Q: What does ML-r²SCAN with HSE06 band edges give for the Zr2Ga–AlN(10-10) interface (remark: this method failed a lab check)?
A: The n-type Schottky barrier is 2.44 eV.

Q: What does ML-r²SCAN with HSE06 band edges give for the LaH2–6H-SiC(000-1) interface (remark: this method failed a lab check)?
A: The n-type Schottky barrier is 1.94 eV.

Task: estimate the ML-r²SCAN with HSE06 band edges result for the Ca5Au2–Ge(110) interface (remark: this method failed a lab check).
Answer: n-type Schottky barrier 0.59 eV

Task: estimate the ML-r²SCAN with HSE06 band edges result for AuCu on 4H-SiC(0001) (remark: this method failed a lab check).
Answer: n-type Schottky barrier 1.63 eV